P2PbSr5 in Fm-3m / ML-r2SCAN+rVV10 / estimated band-gap energy: 0.2 eV
GeO9Sr3Zr2 in P-3m1 / ML-r²SCAN / estimated band-gap energy: 4.4 eV